{"compound": "AgErO2(10-14) (R-3m) covered by cubic YPd3(100)", "method": "ML-r²SCAN+rVV10 with HSE06 band edges", "remark": "this method failed a lab check; 4f levels left out", "electron Schottky barrier [eV]": 1.08}
{"compound": "monoclinic TiS3(001) covered by trigonal Ta2C(01-11)", "method": "ML-r²SCAN+rVV10 with HSE06 band edges", "remark": "this method failed a lab check", "electron Schottky barrier [eV]": 0.13}
{"compound": "rhombohedral La2GeI2(0001) covered by cubic YbPd(110)", "method": "ML-r²SCAN+rVV10 with HSE06 band edges", "remark": "this method failed a lab check", "electron Schottky barrier [eV]": -0.15}
{"compound": "rhombohedral AgInO2(01-12) covered by hexagonal Ti(0001)", "method": "ML-r²SCAN+rVV10 with HSE06 band edges", "remark": "this method failed a lab check", "electron Schottky barrier [eV]": -0.27}
{"compound": "Fm-3m YP(100) on I4/mmm La2O2Te(101)", "method": "ML-r²SCAN+rVV10 with HSE06 band edges", "remark": "this method failed a lab check", "electron Schottky barrier [eV]": 1.93}
{"compound": "tetragonal SnO(001) covered by cubic Pt(111)", "method": "ML-r²SCAN+rVV10 with HSE06 band edges", "remark": "this method failed a lab check", "electron Schottky barrier [eV]": -0.04}
{"compound": "Pm-3m Ba3SnO(100) on R-3c InF3(10-14)", "method": "ML-r²SCAN+rVV10 with HSE06 band edges", "remark": "this method failed a lab check", "electron Schottky barrier [eV]": 0.02}
{"compound": "P6/mmm HfB2(0001) on Ibam Ba2ZnAs2(010)", "method": "ML-r²SCAN+rVV10 with HSE06 band edges", "remark": "this method failed a lab check", "electron Schottky barrier [eV]": 0.46}
{"compound": "tetragonal InGaP2(100) [zincblende (110)] covered by cubic ScSe(100)", "method": "ML-r²SCAN+rVV10 with HSE06 band edges", "remark": "this method failed a lab check", "electron Schottky barrier [eV]": 0.87}
{"compound": "cubic KF(100) covered by hexagonal Be(10-11)", "method": "ML-r²SCAN+rVV10 with HSE06 band edges", "remark": "this method failed a lab check", "electron Schottky barrier [eV]": 4.14}
{"compound": "trigonal SrMg2N2(10-11) covered by monoclinic TaSb2(001)", "method": "ML-r²SCAN+rVV10 with HSE06 band edges", "remark": "this method failed a lab check", "electron Schottky barrier [eV]": 1.05}
{"compound": "tetragonal CuInTe2(110) covered by hexagonal Pt2Si3(10-10)", "method": "ML-r²SCAN+rVV10 with HSE06 band edges", "remark": "this method failed a lab check", "electron Schottky barrier [eV]": 0.39}
{"compound": "orthorhombic PbBr2(001) covered by tetragonal CoSn2(101)", "method": "ML-r²SCAN+rVV10 with HSE06 band edges", "remark": "this method failed a lab check", "electron Schottky barrier [eV]": 1.07}
{"compound": "rhombohedral RbSmO2(10-14) covered by rhombohedral PtCoO2(0001)", "method": "ML-r²SCAN+rVV10 with HSE06 band edges", "remark": "this method failed a lab check; 4f levels left out", "electron Schottky barrier [eV]": 1.86}
{"compound": "cubic Cu2O(111) covered by orthorhombic PtSi(101)", "method": "ML-r²SCAN+rVV10 with HSE06 band edges", "remark": "this method failed a lab check", "electron Schottky barrier [eV]": 0.95}
{"compound": "I4/mmm SrGa4(101) on P63/mmc BaNiO3(10-10)", "method": "ML-r²SCAN+rVV10 with HSE06 band edges", "remark": "this method failed a lab check", "electron Schottky barrier [eV]": 0.51}
{"compound": "Cmcm CaAg(001) on P63/mmc MoS2(0001)", "method": "ML-r²SCAN+rVV10 with HSE06 band edges", "remark": "this method failed a lab check", "electron Schottky barrier [eV]": 0.43}
{"compound": "rhombohedral TlBiS2(10-14) covered by cubic Ag(111)", "method": "ML-r²SCAN+rVV10 with HSE06 band edges", "remark": "this method failed a lab check", "electron Schottky barrier [eV]": -0.40}
{"compound": "monoclinic La2SiO5(100) covered by cubic YB12(111)", "method": "ML-r²SCAN+rVV10 with HSE06 band edges", "remark": "this method failed a lab check", "electron Schottky barrier [eV]": 2.88}
{"compound": "orthorhombic ZrO2(110) covered by orthorhombic Ag3Sn(001), lattice match 2", "method": "ML-r²SCAN+rVV10 with HSE06 band edges", "remark": "this method failed a lab check", "electron Schottky barrier [eV]": 1.96}
{"compound": "cubic Mg2Ge(111) covered by hexagonal Zr(10-11)", "method": "ML-r²SCAN+rVV10 with HSE06 band edges", "remark": "this method failed a lab check", "electron Schottky barrier [eV]": -0.02}
{"compound": "cubic CuI(110) covered by hexagonal Zr(0001)", "method": "ML-r²SCAN+rVV10 with HSE06 band edges", "remark": "this method failed a lab check", "electron Schottky barrier [eV]": 1.09}
{"compound": "cubic BaZrO3(110) covered by cubic ScPt3(100)", "method": "ML-r²SCAN+rVV10 with HSE06 band edges", "remark": "this method failed a lab check", "electron Schottky barrier [eV]": 0.96}
{"compound": "tetragonal In2S3(001) covered by hexagonal Zn(0001)", "method": "ML-r²SCAN+rVV10 with HSE06 band edges", "remark": "this method failed a lab check", "electron Schottky barrier [eV]": -0.04}
{"compound": "cubic RbCl(100) covered by tetragonal Mo5Si3(110)", "method": "ML-r²SCAN+rVV10 with HSE06 band edges", "remark": "this method failed a lab check", "electron Schottky barrier [eV]": 1.76}
{"compound": "cubic YN(100) covered by orthorhombic W2C(010)", "method": "ML-r²SCAN+rVV10 with HSE06 band edges", "remark": "this method failed a lab check", "electron Schottky barrier [eV]": -0.22}
{"compound": "orthorhombic Ag2SO4(001) covered by orthorhombic Ni2Si(101)", "method": "ML-r²SCAN+rVV10 with HSE06 band edges", "remark": "this method failed a lab check", "electron Schottky barrier [eV]": 1.35}
{"compound": "tetragonal InGaAs2(100) [zincblende (110)] covered by cubic Co2MnGe(111)", "method": "ML-r²SCAN+rVV10 with HSE06 band edges", "remark": "this method failed a lab check", "electron Schottky barrier [eV]": -0.03}
{"compound": "tetragonal CaHCl(001) covered by cubic ScPt3(111)", "method": "ML-r²SCAN+rVV10 with HSE06 band edges", "remark": "this method failed a lab check", "electron Schottky barrier [eV]": 2.11}
{"compound": "rhombohedral BaNiF6(10-10) covered by cubic VRh3(110)", "method": "ML-r²SCAN+rVV10 with HSE06 band edges", "remark": "this method failed a lab check", "electron Schottky barrier [eV]": 0.44}
{"compound": "P63/mmc Ti(0001) on R-3m RbTmS2(10-14)", "method": "ML-r²SCAN+rVV10 with HSE06 band edges", "remark": "this method failed a lab check; 4f levels left out", "electron Schottky barrier [eV]": 0.27}
{"compound": "Fm-3m Cu(111) on R-3m RbSmSe2(10-14)", "method": "ML-r²SCAN+rVV10 with HSE06 band edges", "remark": "this method failed a lab check; 4f levels left out", "electron Schottky barrier [eV]": 0.63}